Task: estimate the ML-r²SCAN+rVV10 with HSE06 band edges result for I41/amd Sn(100) on Fm-3m Na2S(111) (remark: this method failed a lab check).
Answer: Schottky barrier to the valence band 2.13 eV

Q: What does ML-r²SCAN+rVV10 with HSE06 band edges give for Pm-3m PrCd(110) on P-3m1 CaMg2As2(0001), fit 3 (remark: this method failed a lab check; 4f levels left out)?
A: The Schottky barrier to the valence band is 1.22 eV.

Task: estimate the ML-r²SCAN+rVV10 with HSE06 band edges result for WC-type MoP(10-11) on top of 2H-AgAlO2(11-20) (remark: this method failed a lab check).
Answer: Schottky barrier to the valence band 2.04 eV

Q: What does ML-r²SCAN+rVV10 with HSE06 band edges give for cubic TiC(100) on top of cubic CsHgF3(100) (remark: this method failed a lab check)?
A: The Schottky barrier to the valence band is 2.18 eV.

Task: estimate the ML-r²SCAN+rVV10 with HSE06 band edges result for orthorhombic IrSi(010) on top of rhombohedral MgPSe3(0001) (remark: this method failed a lab check).
Answer: Schottky barrier to the valence band 1.65 eV

Task: estimate the ML-r²SCAN+rVV10 with HSE06 band edges result for cubic ScB12(100) on top of cubic Lu2O3(110) (remark: this method failed a lab check).
Answer: Schottky barrier to the valence band 3.97 eV

Q: What does ML-r²SCAN+rVV10 with HSE06 band edges give for cubic FeRh(110) on top of cubic NaCl(100) (remark: this method failed a lab check)?
A: The Schottky barrier to the valence band is 4.20 eV.

Task: estimate the ML-r²SCAN+rVV10 with HSE06 band edges result for Fm-3m Au(111) on Fm-3m CaS(100) (remark: this method failed a lab check).
Answer: Schottky barrier to the valence band 1.83 eV

Task: estimate the ML-r²SCAN+rVV10 with HSE06 band edges result for orthorhombic Pd3S(110) on top of tetragonal InGaSb2(001) [zincblende (100)] (remark: this method failed a lab check).
Answer: Schottky barrier to the valence band -0.01 eV

Q: What does ML-r²SCAN+rVV10 with HSE06 band edges give for P21/c MoO2(100) on P-3m1 HfSe2(0001) (remark: this method failed a lab check)?
A: The Schottky barrier to the valence band is 0.87 eV.

Task: estimate the ML-r²SCAN+rVV10 with HSE06 band edges result for tetragonal Pt3Ge(101) on top of tetragonal CuGaS2(110) (remark: this method failed a lab check).
Answer: Schottky barrier to the valence band 1.01 eV

Q: What does ML-r²SCAN+rVV10 with HSE06 band edges give for Pm-3m LaPd3(100) on Pnma SrZrO3(010) (remark: this method failed a lab check)?
A: The Schottky barrier to the valence band is 3.83 eV.

Q: What does ML-r²SCAN+rVV10 with HSE06 band edges give for hexagonal WC(10-11) on top of hexagonal GaN(11-20) (remark: this method failed a lab check)?
A: The Schottky barrier to the valence band is 2.36 eV.

Q: What does ML-r²SCAN+rVV10 with HSE06 band edges give for cubic SrTl(110) on top of rhombohedral GeTe(11-20) (remark: this method failed a lab check)?
A: The Schottky barrier to the valence band is 0.26 eV.

Q: What does ML-r²SCAN+rVV10 with HSE06 band edges give for Pnma TiSi(001) on Fm-3m Na2Te(110), fit 2 (remark: this method failed a lab check)?
A: The Schottky barrier to the valence band is 1.97 eV.

Q: What does ML-r²SCAN+rVV10 with HSE06 band edges give for cubic Fe4N(100) on top of cubic Rb2Se(110) (remark: this method failed a lab check)?
A: The Schottky barrier to the valence band is 2.31 eV.

Q: What does ML-r²SCAN+rVV10 with HSE06 band edges give for CsCl-type NdCd(110) on top of α-B6O(10-11), fit 2 (remark: this method failed a lab check; 4f levels left out)?
A: The Schottky barrier to the valence band is 1.67 eV.

Q: What does ML-r²SCAN+rVV10 with HSE06 band edges give for body-centered tetragonal In(110) on top of orthorhombic Sr3P4(110) (remark: this method failed a lab check)?
A: The Schottky barrier to the valence band is 0.91 eV.

Task: estimate the ML-r²SCAN+rVV10 with HSE06 band edges result for orthorhombic ZrGe2(010) on top of tetragonal BaTe2(100) (remark: this method failed a lab check).
Answer: Schottky barrier to the valence band 0.27 eV

Q: What does ML-r²SCAN+rVV10 with HSE06 band edges give for body-centered tetragonal In(101) on top of trigonal SrZn2As2(0001), fit 2 (remark: this method failed a lab check)?
A: The Schottky barrier to the valence band is 0.36 eV.

Task: estimate the ML-r²SCAN+rVV10 with HSE06 band edges result for TaN(10-10) [P-6m2] on top of trigonal La2O3(0001) (remark: this method failed a lab check).
Answer: Schottky barrier to the valence band 2.73 eV

Q: What does ML-r²SCAN+rVV10 with HSE06 band edges give for hexagonal Re(0001) on top of hexagonal BN(0001) (remark: this method failed a lab check)?
A: The Schottky barrier to the valence band is 3.17 eV.

Q: What does ML-r²SCAN+rVV10 with HSE06 band edges give for hexagonal Mg(0001) on top of tetragonal Zn3P2(100) (remark: this method failed a lab check)?
A: The Schottky barrier to the valence band is 0.54 eV.

Q: What does ML-r²SCAN+rVV10 with HSE06 band edges give for fcc Pt(110) on top of tetragonal ZnGeP2(110) (remark: this method failed a lab check)?
A: The Schottky barrier to the valence band is 0.76 eV.

Task: estimate the ML-r²SCAN+rVV10 with HSE06 band edges result for fcc Cu(111) on top of orthorhombic SrV2O6(001) (remark: this method failed a lab check).
Answer: Schottky barrier to the valence band 3.65 eV

Q: What does ML-r²SCAN+rVV10 with HSE06 band edges give for cubic YB6(110) on top of orthorhombic SrBi2Ta2O9(100) (remark: this method failed a lab check)?
A: The Schottky barrier to the valence band is 3.09 eV.

Task: estimate the ML-r²SCAN+rVV10 with HSE06 band edges result for β-Mo2N(101) on top of cubic GaP(110), fit 3 (remark: this method failed a lab check).
Answer: Schottky barrier to the valence band 0.93 eV

Q: What does ML-r²SCAN+rVV10 with HSE06 band edges give for Fm-3m Au(111) on I-42d AgGaTe2(110) (remark: this method failed a lab check)?
A: The Schottky barrier to the valence band is 0.52 eV.

Task: estimate the ML-r²SCAN+rVV10 with HSE06 band edges result for hexagonal TaB2(10-12) on top of tetragonal FeF2(001) (remark: this method failed a lab check).
Answer: Schottky barrier to the valence band 1.75 eV

Q: What does ML-r²SCAN+rVV10 with HSE06 band edges give for γ′-Cu3Al(100) on top of tetragonal CdSnP2(110) (remark: this method failed a lab check)?
A: The Schottky barrier to the valence band is 1.05 eV.

Q: What does ML-r²SCAN+rVV10 with HSE06 band edges give for TaN(10-10) [P-6m2] on top of orthorhombic AlInN2(010) [wurtzite (10-10)] (remark: this method failed a lab check)?
A: The Schottky barrier to the valence band is 2.01 eV.

Q: What does ML-r²SCAN+rVV10 with HSE06 band edges give for hexagonal Ti(0001) on top of cubic CaSe(100) (remark: this method failed a lab check)?
A: The Schottky barrier to the valence band is 2.72 eV.